Machine-learning estimates, not calculations

ML-HSE06 predicts that substitutional Mo on the Ga site adjacent to As at a site normally held by Ga in β-Ga2O3 [C2/m] (remark: shallow levels aren't counted) has a +3/+2 ionization level above the VBM of 2.45 eV. ML-predicted HSE06 predicts that a complex of carbon in place of one nitrogen atom and a potassium atom occupying an aluminum site in wurtzite AlN [P63mc] (remark: shallow levels aren't counted) has a +2/+1 thermodynamic level (from VBM) of 1.68 eV. ML-estimated HSE06 predicts that vanadium at an interstitial site paired with H at an interstitial site in Si has a binding energy of the complex (positive = bound) for (H<sub>i</sub>-vanadium<sub>i</sub>) (q = +1) from H<sub>i</sub> (q = 0) + vanadium<sub>i</sub> (q = +1) of 1.86 eV. surrogate HSE06 gives La on Hf's site next to Li on Hf's site in monoclinic HfO2 (remark: shallow levels aren't counted) a E(-1/-2) − E_VBM of 1.42 eV. estimated r2SCAN predicts that I migration by the interstitial mechanism in ZrO2 [P21/c] (monoclinic, charge +1) has an activation energy for migration of 1.72 eV. estimated HSE06 predicts that a complex of Cd replacing a B atom and Si at a B site in BN [F-43m] (remark: shallow levels aren't counted) has a transition level above valence band (+1/0) of 0.61 eV. ML-estimated r2SCAN gives the 0 state of Si-site Mg with an adjacent Si vacancy in SiC (4H) a hopping barrier for long-range diffusion of 5.15 eV. ML-predicted r2SCAN gives interstitial La diffusion in Y3Al5O12 [Ia-3d] (garnet, charge +3) a migration energy of 1.76 eV. estimated HSE06 predicts that a vacant O site beside an As_Ga substitution in InGaZnO4 [P2/m] (an ordered alloy) has an equilibrium binding energy at the conduction band's bottom of 0.84 eV. ML-r2SCAN gives Cl_O bound to a nearest-neighbour O vacancy carrying total charge +1 in zircon, ZrSiO4 a migration barrier of 4.07 eV. ML-predicted HSE06 predicts that Al on Ti's site next to As on O's site in anatase TiO2 (remark: shallow levels aren't counted) has a transition level above valence band (+6/+4) of 1.63 eV. estimated HSE06 gives the +2 state of mobile interstitial Ru in YOF (rhombohedral) an activation energy for migration of 2.64 eV. ML-predicted HSE06 predicts that Ge in place of one In atom next to a Se_P substitution in zinc-blende InP (remark: shallow levels aren't counted) has a transition level above valence band (+2/0) of 1.28 eV. ML-HSE06 predicts that a complex of substitutional Sc on the Si sublattice and an O atom at an interstitial site in α-quartz SiO2 [P3221] has an association energy for Sc_Si(-1) + O_i(-1) → Sc_Si–O_i(-2) of -0.43 eV. estimated HSE06 predicts that F at an interstitial site adjacent to the Zn_Si substitutional defect in Si2N2O [Cmc21] (remark: shallow levels aren't counted) has a -2/-3 level relative to the VBM of 3.1 eV. ML-estimated HSE06 predicts that the Ni interstitial as a nearest neighbour of P occupying one O site in alpha-Al2O3 has a binding energy (positive if they attract) (P_O(-1) + Ni_i(0) → P_O–Ni_i(-1)) of 0.85 eV. ML-estimated r2SCAN gives the interstitial O atom with charge 0 in GaAs (zinc-blende) an activation energy for migration of 1.92 eV. surrogate HSE06 predicts that the Se_S-Si_Zn complex in zinc-blende ZnS [F-43m] (remark: shallow levels aren't counted) has a +2/0 thermodynamic level below the CBM of 1.11 eV. surrogate HSE06 predicts that In at a site normally held by Zr immediately neighbouring Ga substituting for Hf in HfZrO4 [Pc] (an ordered alloy) has a neutral binding energy of 0.81 eV. surrogate HSE06 gives Sb at a Si site next to an extra, interstitial Be atom in beta-Si3N4 [P63/m] a binding energy evaluated at the valence band's top of -1.29 eV. estimated HSE06 predicts that Sr on Al's site next to Te on As's site in zinc-blende AlAs [F-43m] has a neutral complex dissociation energy of 2.17 eV. ML-estimated HSE06 gives Ge on Y's site next to interstitial C in bixbyite Y2O3 (remark: shallow levels aren't counted) a (0/-1) level measured from the valence band maximum of 3.49 eV. estimated HSE06 predicts that a nearest-neighbor pair of interstitial Cu and the Ge vacancy in quartz-type GeO2 has a binding energy at E_F = mid-gap of 2.53 eV. estimated HSE06 gives a complex of a Ba_Ge substitution and Si replacing a Ge atom in alpha-Ge a E_B (neutral) of 0.35 eV.